| Compound | Symmetry | Method | Formation energy with spin-orbit coupling [eV/atom] |
|---|---|---|---|
| GaZrRhCu | F-43m | ML-r2SCAN meta-GGA | -0.56 |